At the ML-r²SCAN+rVV10 with HSE06 band edges level, the interface between Cu(001) and calcite-type CaCO$_3$(10−14) shows a barrier height Φ$_{Bn}$ of 3.50 eV.

At the ML-r²SCAN with hybrid band edges level, amorphous Er0.6Zr0.4O1.7 on 4H-SiC (remark: a learned potential made the glass; this method failed a lab check; 4f levels left out) shows a conduction-edge offset (barrier for electrons) of 0.26 eV.

At the ML-r²SCAN+U and HSE06 level, Mg$_2$FeO$_2$(BO$_3$) ludwigite shows an ε(0) of 11.1.

According to ML-r²SCAN+rVV10, 1L SnO in contact with CuZn(110) has an unrelaxed work of separation W$_{sep}$ of 0.91 J/m^2.

At the ML-r2SCAN level, Ta3B2 (Cmcm) shows a resistivity ρ at 300 K of 10.9 μΩ·cm.

At the ML-r2SCAN level, Zr$_5$Ga$_2$Al(30-2) (C2, No. 5) shows a specific surface energy of 1.82 J/m^2.

At the ML-r2SCAN level, Ca$_3$In$_2$N$_4$ (C2/c, No. 15) shows an ε(0) of 22.1.

According to ML-r2SCAN, NiGa$_5$ (P6$_3$22, No. 182) has a plasma energy of 5.68 eV.

According to ML-r2SCAN, Zr2CO (R-3m) has a resistivity ρ at 300 K of 21.2 μΩ·cm.

According to ML-r²SCAN with HSE06 band edges, an antimony dopant on a phosphorus site in Mg$_{16}$HfSn$_{15}$P$_{32}$ (I-4, No. 82) (in the growth that favours it most) (remark: further charges may be stable) has an energy of defect formation with the Fermi level at the gap centre of 0.54 eV.

According to ML-r²SCAN+rVV10 with HSE06 band edges, BaAgSb(11-20) [P6$_3$/mmc] with a LiF(100) [Fm-3m] overlayer has a barrier height for holes going from LiF to BaAgSb of -6.55 eV.

According to ML-HSE06 + spin-orbit coupling, the junction between In$_{0.875}$Al$_{0.125}$As$_{0.0625}$P$_{0.9375}$ and Ga$_{0.6875}$In$_{0.3125}$As, strained to GaAs (001) (remark: this method failed a lab check) has a barrier height for electrons going from In$_{0.875}$Al$_{0.125}$As$_{0.0625}$P$_{0.9375}$ to In$_{0.3125}$Ga$_{0.6875}$As of -0.29 eV.

According to ML-r²SCAN, without spin-orbit coupling, over all directions, LaTiVN$_4$ (Pna2$_1$, No. 33) has an electron effective mass of 1.73 m_0.

According to ML-r²SCAN+U, La$_4$Fe$_3$Ni$_4$O$_{16}$ (P2/m, No. 10) has a formation energy from the elements of -2.29 eV atom⁻¹.

At the ML-r²SCAN+rVV10 level, non-crystalline 90.7TiO$_2$–6B$_2$O$_3$–3.3Li$_2$O (mol%) (remark: a learned potential made the glass) shows an elastic modulus of 114 GPa.

According to ML-HSE06, CaMgTe$_2$(211) (I-42d, No. 122) (from the bulk band edges) has an ionisation energy of 6.23 eV.

According to ML-r2SCAN, ZnGdMgTaO$_6$ (Pc, No. 7) (remark: without LO-TO splitting) has a maximum zone-center phonon frequency (no LO-TO splitting) of 773 cm^-1.

According to ML-HSE06, NiBeO$_2$(100) (I-42d, No. 122) (from the bulk band edges) has an ionisation energy of 6.77 eV.

According to ML-r2SCAN, Nb$_3$Cu$_2$C (P4$_1$32, No. 213) has a shear modulus of elasticity of 99 GPa.

At the ML-HSE06 level, La$_{12}$Co$_3$NiP$_3$O$_{33}$ (Cm, No. 8) shows an estimated bandgap of 2.06 eV.

According to ML-r2SCAN, Hf$_3$WSi$_3$ (Cmcm, No. 63) has a plasma energy of 2.91 eV.

At the ML-r²SCAN+rVV10 level, Na7InCl8 (P4/mmm) shows an estimated bandgap of 2.84 eV.

According to an ML model of the study of a defect (r²SCAN, against HSE06's band edges), In on Bi's site in BaBi2O6 (P-31m) (remark: further charges may be stable) has a defect formation energy E$_f$ (E$_F$ at midgap, most favorable chemical potentials) of 2.58 eV.

According to an ML model of a dielectric-dependent hybrid + spin-orbit coupling, the junction between Sr$_{0.5}$Ba$_{0.5}$HfO$_3$ and NaNb$_{0.75}$Ta$_{0.25}$O$_3$, strained to PbHf$_{0.25}$Sn$_{0.75}$O$_3$ (001) (remark: this method failed a lab check) has a barrier height for electrons going from Ba$_{0.5}$Sr$_{0.5}$HfO$_3$ to NaTa$_{0.25}$Nb$_{0.75}$O$_3$ of -2.38 eV.

According to ML-r2SCAN, Mn$_4$P$_6$N$_{12}$S (I-43m, No. 217) has a bulk modulus K of 159 GPa.

At the ML-HSE06 level, C$_5$H$_9$NO$_2$ (P2$_1$2$_1$2$_1$, No. 19) shows a high-frequency dielectric constant of 2.38.

According to ML-r2SCAN, BaPdO(AsO$_4$) (C2/c, No. 15) has an electron effective mass of 1.26 m_0.

According to an ML model of a dielectric-dependent hybrid + spin-orbit coupling, YInO3/CaHfO3 on PrScO3(001) (remark: this method failed a lab check) has a barrier height for holes going from YInO$_3$ to CaHfO$_3$ of 0.66 eV.

According to ML-DD-RSH-CAM, a nitrogen dopant on a tellurium site in Li$_2$CdSiTe$_2$Se$_2$ (C2, No. 5) (remark: further charges may be stable) has a charge-state transition level (0/−) referenced to the VBM of 0.59 eV.

According to ML-r²SCAN+rVV10, LiTl(110) [Pm-3m] on a CaO(100) [Fm-3m] substrate, fit 2 (remark: this method failed a lab check) has a work per unit area to separate the interface into two free surfaces of 0.67 J/m^2.

At the ML-r²SCAN+rVV10 level, Mg$_2$SeS(110) (I-42d, No. 122) (from the bulk band edges) shows an ionisation energy of 6.61 eV.

According to ML-r²SCAN+rVV10, 1L MoSSe (S side down) in contact with Pb(100) has an unrelaxed work of separation W$_{sep}$ of 0.42 J/m^2.